These calculated values have been blurred a little, so none is exact

alpha-Al2O3, carbon replacing an aluminum atom paired with a chlorine atom occupying an oxygen site by approximate HSE06 (remark: C_Al–Cl_O(-2) can rearrange into a lower defect; C_Al–Cl_O(-2) has rearranged away from the named sites; C_Al–Cl_O(-3) has rearranged away from the named sites; C_Al–Cl_O can rearrange into a lower defect) -> -2/-3 thermodynamic level below the CBM 1.89 eV
monoclinic ZrO2 (P21/c), C atom occupying an O site paired with Y in place of one Zr atom by approximate HSE06 -> transition level below conduction band (0/-1) 2.17 eV
zinc-blende AlAs, one Te atom in place of a host As atom paired with the Al vacancy at nearest-neighbour distance by approximate HSE06 -> transition level below conduction band (+1/0) 1.81 eV
monoclinic HfO2, substitutional Ta on the Hf sublattice by approximate HSE06 -> E_C − ε(0/-1) 0.95 eV
4H-SiC, single F atom replacing C adjacent to a vacant C site by approximate HSE06 -> transition level below conduction band (0/-1) 0.7 eV